ML estimates for real and hypothetical materials.

[ML-r2SCAN] Sc3Ir2CuAl3 (space group P-62m, No. 189): visible light transmittance of a 10 nm film = 22.3 %